Estimates from a network trained on simulations for possibly hypothetical materials:

ML-r2SCAN + spin-orbit coupling run on CsBrCl2 (R-3m) finished: spin-orbit-induced spin splitting in the conduction band = 0.0 meV
ML-r2SCAN + spin-orbit coupling run on CaSiP2 (C2/c) finished: spin-orbit-induced spin splitting in the conduction band = 0.0 meV
ML-r2SCAN + spin-orbit coupling run on SbP3Se6 (P2_1/m) finished: spin-orbit-induced spin splitting in the conduction band = 0.0 meV
ML-r2SCAN + spin-orbit coupling run on K6SbO5Cl (C222_1) finished: spin-orbit-induced spin splitting in the conduction band = 0.0 meV
ML-r2SCAN + spin-orbit coupling run on RbBe2BrCl2 (P2_1/m) finished: spin-orbit-induced spin splitting in the conduction band = 0.0 meV
ML-r2SCAN + spin-orbit coupling run on CaTiF6 (C2/m) finished: spin-orbit-induced spin splitting in the conduction band = 0.0 meV
ML-r2SCAN + spin-orbit coupling run on K2Ca2US6 (C2/m) finished: spin-orbit-induced spin splitting in the conduction band = 0.0 meV
ML-r2SCAN + spin-orbit coupling run on CsF (Pm-3m) finished: spin-orbit-induced spin splitting in the conduction band = 0.0 meV
ML-r2SCAN + spin-orbit coupling run on Mn24H22Na2O12As4 (P-1) finished: spin-orbit-induced spin splitting in the conduction band = 0.0 meV
ML-r2SCAN + spin-orbit coupling run on Hf3NbV2P9O36 (P-42m) finished: spin-orbit-induced spin splitting in the conduction band = 0.0 meV
ML-r2SCAN + spin-orbit coupling run on KSc3Cr2O8(OH)6 (R-3m) finished: spin-orbit-induced spin splitting in the conduction band = 0.0 meV
ML-r2SCAN + spin-orbit coupling run on Sb2O5 (C2/c) finished: spin-orbit-induced spin splitting in the conduction band = 0.0 meV
ML-r2SCAN + spin-orbit coupling run on InGa2Ag3Hg2S8 (P2_1/c) finished: spin-orbit-induced spin splitting in the conduction band = 0.0 meV
ML-r2SCAN + spin-orbit coupling run on Ge(NpO3)2 (P2_1/c) finished: spin-orbit-induced spin splitting in the conduction band = 0.0 meV
ML-r2SCAN + spin-orbit coupling run on Fe7Si3AsO19 (Aea2) finished: spin-orbit-induced spin splitting in the conduction band = 0.0 meV
ML-r2SCAN + spin-orbit coupling run on Rb6Pm2AtBr11 (C2/m) finished: spin-orbit-induced spin splitting in the conduction band = 0.0 meV